compound	symmetry	functional	result
BaCa2Sn2O7	Cmc21, No. 36	ML-DFT-r2SCAN	hole eff. mass 4.0 m_e
Pb2S(PO4)(P2O7)	P21/c, No. 14	ML-r2SCAN+U	hole eff. mass 6.3 m_e
alumotantite (aluminum tantalate)	-	ML-DFT-r2SCAN	hole eff. mass 2.21 m_e
C26H6F4O4S4	P-1, No. 2	ML-r2SCAN+rVV10	hole eff. mass 3.10 m_e
Pr2YNpO8	Pmmm, No. 47	ML-r2SCAN+U	hole eff. mass 2.04 m_e
KTl2BiF6	I4/m, No. 87	ML-DFT-r2SCAN	hole eff. mass 2.59 m_e
Sr3NiRu2O9	P63/mmc, No. 194	ML-r2SCAN+U	hole eff. mass 4.7 m_e
K6Sr3Be2Br16F8	Cc	ML-DFT-r2SCAN	hole eff. mass 5.4 m_e
Cs3NaLi2H6I12	I422, No. 97	ML-r2SCAN+rVV10	hole eff. mass 1.86 m_e
KTlHg2F8	P2/m, No. 10	ML-DFT-r2SCAN	hole eff. mass 5.2 m_e
MgMnAs2O7	P21/c	ML-r2SCAN+U	hole eff. mass 21.8 m_e
HoScGaN3	P1, No. 1	ML-HSE06 with spin-orbit coupling where it matters, averaged at 300 K, over all directions	average effective mass of holes with the HSE06 hybrid functional 0.86 m_e
C17H16Cl2N2	P-1	ML-r2SCAN+rVV10	hole eff. mass 8.8 m_e
BaV2F12	P-4m2, No. 115	ML-r2SCAN+rVV10	hole eff. mass 15.7 m_e
BaHfWO6	Pc, No. 7	ML-DFT-r2SCAN	hole eff. mass 4.2 m_e
C17H15BrOTe	P-1, No. 2	ML-r2SCAN+rVV10	hole eff. mass 6.7 m_e
Ag4Mo9Au2Se3O36	C2/c, No. 15	ML-DFT-r2SCAN	hole eff. mass 10.5 m_e
NbCuAu2O7	Pm	ML-DFT-r2SCAN	hole eff. mass 2.83 m_e
C12H10Cl2N2S2	Cc	ML-r2SCAN+rVV10	hole eff. mass 7.1 m_e
Th16TeAs2P14S7	C2/m, No. 12	ML-DFT-r2SCAN	hole eff. mass 1.08 m_e
W(N3)6	P-3	ML-r2SCAN+rVV10	hole eff. mass 7.5 m_e
AgAl2O4	Pnnm, No. 58	ML-DFT-r2SCAN	hole eff. mass 4.5 m_e
AcTlGa3SeS4	P-1, No. 2	ML-r2SCAN+rVV10	hole eff. mass 1.15 m_e
Sr3Sb4Se9	P21/c, No. 14	ML-r2SCAN+rVV10	hole eff. mass 1.07 m_e